## ScTi2In (Cmcm)
ML-r2SCAN results
phonon-limited resistivity at 300 K: 96 μΩ cm

## Sr6InGa8Cu2 (P4/nmm)
ML-PBEsol results
phonon-limited resistivity at 300 K: 56 μΩ cm

## cubic WMn (Pm-3m)
ML-PBEsol+SOC results
phonon-limited resistivity at 300 K: 22.7 μΩ cm

## hexagonal LiNi6Mn4 (P-6m2)
ML-r2SCAN results
phonon-limited resistivity at 300 K: 17.7 μΩ cm